Machine-learning estimates, not calculations

formula	method	remark	work of separation [J/m²]
CuZn(110)/niobium monoboride (010)	ML-estimated r²SCAN+rVV10	this method has passed no lab check, and failed one on pairs that react	3.43